Estimates, from a fitted model

# ML-estimated Debye temperature [K]; ML-estimated Young's modulus [GPa]; ML-estimated volume per atom [Å³ per atom]; ML-estimated highest optical mode frequency [cm⁻¹]; ML-estimated formation enthalpy [eV/atom]
Ca2Mn3As2O2 = 300, 111, 16.40, 448, -1.62
LuAg2Ir = 230, 128, 17.85, 184, -0.32
trigonal Y2SeO2 [P-3m1] = 420, 163, 17.17, 439, -3.57
hexagonal Lu6NiSb2 [P-62m] = 200, 95, 24.8, 181, -0.73
Co2CuGe2 = 400, 203, 12.93, 333, -0.16
GaTe3Se3 = 180, 38.5, 28.8, 249, -0.25
K5Sb2Au = 160, 21.8, 37.4, 187, -0.50
Cs2ZnC4N4 = 140, 12.5, 24.7, 1973, -0.18
K3LaCu2GeP2 = 250, 47.0, 26.0, 345, -0.60
FeH = 610, 237, 6.89, 1039, -0.01
LaRh4Sb12 = 260, 131, 23.8, 218, -0.47
Nd2Ce2O7 = 420, 189, 14.61, 548, -3.77
FeNNb2 = 430, 291, 12.93, 593, -0.65
Gd0.8Y0.2N = 460, 255, 15.22, 444, -1.81
Ta9Al3Si3Ge28 = 390, 213, 16.72, 354, -0.25
HoHf3Ge2 = 290, 160, 20.6, 225, -0.75
Dy0.98Lu0.02NiGe2 = 320, 124, 17.44, 268, -0.74
Ca4SiIr2O10 = 400, 126, 12.15, 864, -2.48
Ta0.85Al0.15 = 270, 213, 17.72, 326, -0.10
V0.08Mo4.92SiB2 = 520, 387, 12.46, 587, -0.42
LuAgNi4 = 320, 173, 13.99, 305, -0.29
YbFeP = 310, 148, 16.17, 357, -1.01
BaNiAsF = 260, 76, 19.76, 279, -1.96
Si4Pd2O = 350, 135, 15.33, 565, -0.66